For the model, P21 KGa(NH2)4 gets an ML-estimated refractive index of 1.60.